ML-DFT-HSE06 predicts that the rhombohedral PtMgF6 (0001) surface (space group #148) (from the bulk band edges) has an ionization energy of 11.19 eV. ML-r2SCAN+rVV10 gives melt-quenched amorphous barium-tellurium-selenium (47 at.% Ba, 40 at.% Te and 13 at.% Se) (remark: a learned potential made the glass) a volumetric mass density of 5.23 g/cm³. ML-DFT-r2SCAN predicts that crystalline TaZrN2 on an a-HfO2 substrate (remark: a learned potential made the glass) has an unrelaxed W_sep of 1.23 J/m2. ML-DFT-r2SCAN gives hexagonal NiY2As2 (space group #194) a Drude plasma frequency of 2.07 eV.